formula  space group  method  solar absorptance of an opaque sample [%]
CaPt2Au4  I4/mmm  ML-r²SCAN  38
Y$_2$AuAl$_3$  Fmmm  ML-r²SCAN  45
Sr$_3$Ca$_3$Mg$_8$In$_4$Sn  Amm2  ML-r²SCAN  37
BaSc$_7$C$_2$S$_6$  P1  ML-r²SCAN  69